Surrogate-model predictions

When the As–Cu complex (As_{Si}–Cu_{i}) in 4H-SiC is calculated with ML-predicted hybrid DFT (HSE06), the binding energy for As_{Si}^{•} + Cu_{i}′ ⇌ (As_{Si}-Cu_{i})^{×} (positive means attraction) is 0.69 eV.
When the Ag–P complex (Ag_{Si}–P_{N}) in beta-Si3N4 is calculated with surrogate hybrid DFT (HSE06), the binding energy for Ag_{Si}′′ + P_{N}^{×} ⇌ (Ag_{Si}-P_{N})′′ (positive means attraction) is 1.31 eV.
We ran ML-predicted hybrid DFT (HSE06) on As on O's site next to Zn on Al's site in alpha-Al2O3 [R-3c] and found that its binding energy for As_{O}^{••} + Zn_{Al}′ ⇌ (As_{O}-Zn_{Al})^{•} (positive means attraction) is 1.58 eV.
When K on Sn's site next to Te on O's site in alpha-SnO [P4/nmm] is calculated with ML-estimated hybrid DFT (HSE06), the binding energy for K_{Sn}′ + Te_{O}^{×} + 2 h⁺ ⇌ (K_{Sn}-Te_{O})^{•} (positive means attraction) is 0.86 eV.
We ran ML-hybrid DFT (HSE06) on the F–Li complex (F_{i}–Li_{i}) in rutile GeO2 [No. 136] and found that its binding energy for F_{i}^{×} + Li_{i}^{•} ⇌ (F_{i}-Li_{i})^{•} (positive means attraction) is 0.44 eV.
We ran estimated hybrid DFT (HSE06) on Fe on Al's site next to Hf on Al's site in wurtzite AlN [P63mc] and found that its binding energy for Fermi level at the valence band maximum (positive means attraction) is -0.32 eV.
We ran estimated hybrid DFT (HSE06) on the O–P complex (O_{N}–P_{B}) in h-BN [No. 194] and found that its binding energy for O_{N}^{•} + P_{B}^{×} ⇌ (O_{N}-P_{B})^{•} (positive means attraction) is 1.35 eV.
When the Cu–Y complex (Cu_{Si}–Y_{Zr}) in O4 Si1 Zr1 [No. 141] is calculated with surrogate hybrid DFT (HSE06), the binding energy for Cu_{Si}′′′ + Y_{Zr}′ ⇌ (Cu_{Si}-Y_{Zr})′′′′ (positive means attraction) is -0.89 eV.
When the Ca–N complex (Ca_{Si}–N_{O}) in quartz (SiO2) [No. 154] is calculated with surrogate hybrid DFT (HSE06), the binding energy for Ca_{Si}′′ + N_{O}′ ⇌ (Ca_{Si}-N_{O})′′′ (positive means attraction) is -1.99 eV.
When Al on C's site next to In on C's site in C [Fd-3m] is calculated with ML-predicted hybrid DFT (HSE06), the binding energy for Al_{C}^{•} + In_{C}^{•} ⇌ (Al_{C}-In_{C})^{••} (positive means attraction) is 4.56 eV.
When the Ni–F complex (Ni_{Hf}–F_{i}) in Hf1 O2 [No. 29] is calculated with ML-estimated hybrid DFT (HSE06), the binding energy for Ni_{Hf}^{•} + F_{i}^{×} ⇌ (Ni_{Hf}-F_{i})^{•} (positive means attraction) is 0.88 eV.
We ran ML-estimated hybrid DFT (HSE06) on the Cd–H complex (Cd_{Y}–H_{i}) in cubic Y2O3 [No. 206] and found that its binding energy for Fermi level in the middle of the gap (positive means attraction) is 0.7 eV.
When the Li–P complex (Li_{Ga}–P_{O}) in β-Ga2O3 [No. 12] is calculated with ML-estimated hybrid DFT (HSE06), the binding energy for Li_{Ga}′′ + P_{O}^{•••} ⇌ (Li_{Ga}-P_{O})^{•} (positive means attraction) is 3.5 eV.
We ran ML-estimated hybrid DFT (HSE06) on the Sc–Ta complex (Sc_{Zn}–Ta_{Zn}) in zinc-blende ZnSe and found that its binding energy for Fermi level in the middle of the gap (positive means attraction) is -0.21 eV.
We ran ML-predicted hybrid DFT (HSE06) on the Fe–Cl complex (Fe_{Zn}–Cl_{i}) in Te1 Zn1 [No. 216] and found that its binding energy for Fe_{Zn}^{×} + Cl_{i}^{×} ⇌ (Fe_{Zn}-Cl_{i})^{×} (positive means attraction) is 0.37 eV.
When the Sb–O complex (Sb_{Mo}–O_{i}) in 2H-MoS2 [No. 194] is calculated with surrogate hybrid DFT (HSE06), the binding energy for Sb_{Mo}′ + O_{i}^{×} + h⁺ ⇌ (Sb_{Mo}-O_{i})^{×} (positive means attraction) is -0.01 eV.
We ran estimated hybrid DFT (HSE06) on the S–Ti complex (S_{Ge}–Ti_{Ge}) in Ge-I and found that its binding energy for S_{Ge}^{×} + Ti_{Ge}^{×} ⇌ (S_{Ge}-Ti_{Ge})^{×} (positive means attraction) is 0.8 eV.
We ran ML-estimated hybrid DFT (HSE06) on the F–W complex (F_{P}–W_{Ga}) in zinc-blende GaP [No. 216] and found that its binding energy for F_{P}^{••} + W_{Ga}^{•} ⇌ (F_{P}-W_{Ga})^{•••} (positive means attraction) is -0.14 eV.
We ran ML-predicted hybrid DFT (HSE06) on the Cl–Co complex (Cl_{O}–Co_{i}) in wurtzite ZnO [No. 186] and found that its binding energy for Cl_{O}^{•} + Co_{i}^{••} ⇌ (Cl_{O}-Co_{i})^{•••} (positive means attraction) is -1.2 eV.
When the Fe–Ni complex (Fe_{i}–Ni_{i}) in monoclinic ZrO2 [No. 14] is calculated with ML-estimated hybrid DFT (HSE06), the binding energy for Fe_{i}^{×} + Ni_{i}′ ⇌ (Fe_{i}-Ni_{i})′ (positive means attraction) is 0.51 eV.
When the In–Se complex (In_{La}–Se_{O}) in hexagonal La2O3 is calculated with ML-predicted hybrid DFT (HSE06), the binding energy for In_{La}^{×} + Se_{O}^{••••••••} ⇌ (In_{La}-Se_{O})^{••••••••} (positive means attraction) is 1.05 eV.
We ran ML-estimated hybrid DFT (HSE06) on Ag on Be's site next to interstitial Ni in wurtzite BeO [P63mc] and found that its binding energy for Fermi level at the conduction band minimum (positive means attraction) is -0.12 eV.
We ran ML-hybrid DFT (HSE06) on Sc on Si's site next to interstitial Cu in diamond cubic Si [Fd-3m] and found that its binding energy for Sc_{Si}′ + Cu_{i}^{•} ⇌ (Sc_{Si}-Cu_{i})^{×} (positive means attraction) is 0.8 eV.
When the Ta–vacancy complex (Ta_{Ga}–V_{N}) in wurtzite GaN [No. 186] is calculated with ML-estimated hybrid DFT (HSE06), the binding energy for Ta_{Ga}^{×} + V_{N}′ ⇌ (Ta_{Ga}-V_{N})′ (positive means attraction) is 2.19 eV.
When the P–Sr complex (P_{Sn}–Sr_{Sn}) in tetragonal rutile SnO2 is calculated with surrogate hybrid DFT (HSE06), the binding energy for P_{Sn}^{•} + Sr_{Sn}′′ ⇌ (P_{Sn}-Sr_{Sn})′ (positive means attraction) is 1.47 eV.
We ran surrogate hybrid DFT (HSE06) on the Mo–H complex (Mo_{Al}–H_{i}) in zinc-blende AlAs and found that its binding energy for Mo_{Al}^{×} + H_{i}^{•} ⇌ (Mo_{Al}-H_{i})^{•} (positive means attraction) is 0.9 eV.
We ran surrogate hybrid DFT (HSE06) on the Zr–H complex (Zr_{Ga}–H_{i}) in GaSb-I and found that its binding energy for Fermi level at the valence band maximum (positive means attraction) is -0.07 eV.
We ran ML-hybrid DFT (HSE06) on Ge on Zn's site next to Sb on Zn's site in InGaZnO4 [P2/m] (an ordered alloy) and found that its binding energy for Ge_{Zn}^{••} + Sb_{Zn}^{•••} ⇌ (Ge_{Zn}-Sb_{Zn})^{•••••} (positive means attraction) is -1.71 eV.
When the vacancy–Cu complex (V_{W}–Cu_{i}) in tungstenite (WS2) [No. 194] is calculated with ML-predicted hybrid DFT (HSE06), the binding energy for V_{W}′′′ + Cu_{i}^{×} ⇌ (V_{W}-Cu_{i})′′′ (positive means attraction) is 2.19 eV.
When the Cu–H complex (Cu_{i}–H_{i}) in cubic In2O3 is calculated with ML-predicted hybrid DFT (HSE06), the binding energy for Fermi level at the host's own trapped hole's level (positive means attraction) is -0.72 eV.
When the Na–Zr complex (Na_{Ca}–Zr_{Ca}) in fluorite CaF2 is calculated with ML-estimated hybrid DFT (HSE06), the binding energy for Na_{Ca}′ + Zr_{Ca}^{×} ⇌ (Na_{Ca}-Zr_{Ca})′ (positive means attraction) is 0.12 eV.
We ran ML-hybrid DFT (HSE06) on Ag on Al's site next to a vacancy of La in rhombohedral LaAlO3 [R-3c] and found that its binding energy for Ag_{Al}^{×} + V_{La}′ ⇌ (Ag_{Al}-V_{La})′ (positive means attraction) is 1.28 eV.